Machine-learning estimates for real and hypothetical materials (not simulated directly)

PdSeO4 (C2/c) | ML-r2SCAN | ε(0) 5.38